Surrogate-model predictions

According to surrogate HSE, a sodium–vacancy defect pair (Na(i)–V(O)) in α-Al2O3 (space group R-3c) has an E_bind (positive if bound) for neutral pair from neutral constituents of 2.44 eV. According to estimated HSE, a hydrogen–sulfur defect pair (H(i)–S(Mo)) in 2H-MoS2 has an E_bind (positive if bound) for S(Mo) (q = -1) + H(i) (q = 0) -> (S(Mo)–H(i)) (q = -1) of 1.65 eV. According to ML-estimated HSE, a manganese–silicon defect pair (Mn(i)–Si(Hf)) in baddeleyite-type HfO2 has an E_bind (positive if bound) for Si(Hf) (q = +1) + Mn(i) (q = +4) -> (Si(Hf)–Mn(i)) (q = +5) of 1.65 eV. At the ML-predicted HSE level, Se on N's site next to Zn on B's site in h-BN shows an E_bind (positive if bound) for EF = Ev + Eg/2 of 1.67 eV.